ML-r2SCAN meta-GGA predicts that ZnThF6 [R-3m, rhombohedral] has a mean electron mass of 3.0 m_e.

ML-r2SCAN+rVV10 gives KLiVInCl4 [Pmna, orthorhombic] a mean electron mass of 4.6 m_e.

ML-r2SCAN+rVV10 gives C14H10CuI2O5 [P-1, triclinic] a mean electron mass of 19.0 m_e.

ML-r2SCAN meta-GGA gives Na4ScCe3Se8 [R-3m] a mean electron mass of 1.97 m_e.

ML-r2SCAN meta-GGA gives BaSr5O6 [C2/m, monoclinic] a mean electron mass of 0.54 m_e.

ML-r2SCAN meta-GGA predicts that Sb2Si2O7 [C2/m] has a mean electron mass of 0.76 m_e.

ML-r2SCAN+rVV10 predicts that RbTlH2Cl4 [I422, tetragonal] has a mean electron mass of 0.70 m_e.

ML-r2SCAN+rVV10 gives C39H31NO4S [P1, triclinic] a mean electron mass of 10.5 m_e.